MgTiPS₅ in #2 by ML-r2SCAN+rVV10 → predicted rate of change of the minimum vertical gap with the natural logarithm of volume 0.55 eV
RhCuO(BO₃) in #62 by ML-r2SCAN meta-GGA → predicted rate of change of the minimum vertical gap with the natural logarithm of volume -0.54 eV
C₃H₈Br₅N₂NaO₂Os in #2 by ML-r2SCAN+rVV10 → predicted rate of change of the minimum vertical gap with the natural logarithm of volume 0.37 eV
nickel manganese oxide Ni₂MnO₄ in #91 by ML-r2SCAN+U → predicted rate of change of the minimum vertical gap with the natural logarithm of volume -1.36 eV
SrMn2O3 in Immm by ML-r2SCAN+U → predicted rate of change of the minimum vertical gap with the natural logarithm of volume -1.48 eV
strontium copper tungsten oxide Sr₃CuW₂O₉ in #132 by ML-r2SCAN+U → predicted rate of change of the minimum vertical gap with the natural logarithm of volume 1.71 eV
NaYbGeO₄ in #62 by ML-r2SCAN meta-GGA → predicted rate of change of the minimum vertical gap with the natural logarithm of volume -0.73 eV
GeWO4 in Fdd2 by ML-r2SCAN+U → predicted rate of change of the minimum vertical gap with the natural logarithm of volume 1.51 eV
K5Mo2O10 in Cc by ML-r2SCAN+U → predicted rate of change of the minimum vertical gap with the natural logarithm of volume 0.18 eV
CoMn₂(PO₄)₂ in #2 by ML-r2SCAN+U → predicted rate of change of the minimum vertical gap with the natural logarithm of volume 2.07 eV
silver copper aluminum sulfide AgCu₂AlS₄ in #121 by ML-r2SCAN meta-GGA → predicted rate of change of the minimum vertical gap with the natural logarithm of volume -0.19 eV
MgSi₆N₈ in #44 by ML-r2SCAN meta-GGA → predicted rate of change of the minimum vertical gap with the natural logarithm of volume -0.16 eV
Na3Sr2MoO6 in C2/m by ML-r2SCAN+U → predicted rate of change of the minimum vertical gap with the natural logarithm of volume 0.27 eV
ordered Ga₂Te₀.₃₇₅S₂.₆₂₅ in #2 by ML-r2SCAN meta-GGA → predicted rate of change of the minimum vertical gap with the natural logarithm of volume -1.61 eV
sodium cobalt oxide NaCoO₂ in #129 by ML-r2SCAN+U → predicted rate of change of the minimum vertical gap with the natural logarithm of volume 0.11 eV
silver hafnium fluoride Ag₃HfF₇ in #8 by ML-r2SCAN meta-GGA → predicted rate of change of the minimum vertical gap with the natural logarithm of volume 1.12 eV
Ta-Pt-Ga compound TaPtGa in #28 by ML-r2SCAN meta-GGA → predicted rate of change of the minimum vertical gap with the natural logarithm of volume -0.31 eV
LuSiO in R-3m by ML-r2SCAN meta-GGA → predicted rate of change of the minimum vertical gap with the natural logarithm of volume -0.25 eV
barium zirconium titanium oxide Ba₃ZrTi₂O₉ in #68 by ML-r2SCAN meta-GGA → predicted rate of change of the minimum vertical gap with the natural logarithm of volume -1.65 eV
BaCaAs₂O₈ in #148 by ML-r2SCAN meta-GGA → predicted rate of change of the minimum vertical gap with the natural logarithm of volume -1.10 eV
Ba₂SbIrO₆ in #2 by ML-r2SCAN meta-GGA → predicted rate of change of the minimum vertical gap with the natural logarithm of volume -4.16 eV
hexagonal K₂GeF₆ in #186 by ML-r2SCAN meta-GGA → predicted rate of change of the minimum vertical gap with the natural logarithm of volume -2.96 eV
vanadium tungsten sulfide VWS₈ in #1 by ML-r2SCAN meta-GGA → predicted rate of change of the minimum vertical gap with the natural logarithm of volume 1.29 eV
sodium lanthanum tin sulfide NaLa₃Sn₄S₁₃ in #2 by ML-r2SCAN meta-GGA → predicted rate of change of the minimum vertical gap with the natural logarithm of volume -0.56 eV
RaMg(CO₃)₂ in #167 by ML-r2SCAN meta-GGA → predicted rate of change of the minimum vertical gap with the natural logarithm of volume -0.45 eV
Be₃SeS₂ in #43 by ML-r2SCAN+rVV10 → predicted rate of change of the minimum vertical gap with the natural logarithm of volume 2.29 eV
strontium chromium niobium oxide Sr₂CrNb₂O₈ in #2 by ML-r2SCAN+U → predicted rate of change of the minimum vertical gap with the natural logarithm of volume 6.41 eV
SrPd(CO3)2 in R-3 by ML-r2SCAN meta-GGA → predicted rate of change of the minimum vertical gap with the natural logarithm of volume -0.98 eV
strontium platinum titanium oxide Sr₂PtTiO₆ in #12 by ML-r2SCAN meta-GGA → predicted rate of change of the minimum vertical gap with the natural logarithm of volume -3.40 eV
AgNbO3 in Cmcm by ML-r2SCAN meta-GGA → predicted rate of change of the minimum vertical gap with the natural logarithm of volume 1.72 eV
Bi2OSe2 in C2/m by ML-r2SCAN+rVV10 → predicted rate of change of the minimum vertical gap with the natural logarithm of volume 1.87 eV